Estimates, from a fitted model

For each compound: ML-estimated energy gap [electron volts]; ML-estimated thermal conductivity [W/(m K)]
CaIr₂O₄ | 1.64, 7.2
Zn2NF | 3.28, 6.3
Al4GeSb2Te | 1.48, 11.7
CuHSeSr | 2.27, 1.97
Si₀.₉₅Ge₀.₀₅O₂ | 8.18, 4.72
Zr₀.₆Hf₀.₄Cs₂PbS₄ | 2.03, 0.456
S₀.₈₅Se₀.₁₅ | 2.41, 1.64
ZnGa₂As₂ | 1.04, 3.74
Cl₆Cs₂TlY | 4.77, 0.470
CsCuI₃ | 1.45, 0.415
In₀.₃Al₀.₇Sb | 1.39, 7.7
C₄H₁₉Na₁₉Cd₇N₄Se₉.₅Hg₉.₅ | 1.89, 0.83
Na₂ZnGeSe₄ | 2.38, 0.92
CaSe₀.₂₅Te₁.₇₅O₅ | 3.88, 1.22
GeS₀.₂₅Se₀.₇₅ | 1.27, 1.40
Cs₂CdSb(SH)S₃ | 2.82, 0.51
Cd₅Si₃Ni₃Se₂O₁₅ | 3.42, 1.99
GeSe₀.₉S₀.₁ | 1.21, 1.36
Rb₃Nb₂AsS₁₁ | 2.04, 0.89
monoclinic C₁₄H₅F₄Se₂ (space group P2₁/c, #14) | 2.81, 2.42
hexagonal Ho₂.₇Er₀.₃Mg₀.₅SiS₇ (space group P6₃, #173) | 2.65, 1.00
Sr₀.₄Ba₀.₆TiP₂S₈ | 1.84, 0.94
TlAg₃TeS₉ | 1.71, 0.427
Ca6Zr2H6O13 | 5.85, 3.92
In₀.₁Al₀.₉N | 4.96, 18.9
Ba₃La₂P₄Se₁₆ | 2.31, 0.69
NaSc(IO₃)₄ | 4.41, 1.09
Cs₁.₈₄Rb₀.₁₆KCrF₆ | 4.38, 0.97
La₂.₂₂Ca₀.₇₈Te₄ | 1.03, 0.95
Ba₂Mn₂P₂O | 0.84, 2.17
Sr3N2 (space group Ia-3) | 1.02, 2.47
GdNaS3Zn (space group Cmcm) | 3.37, 1.40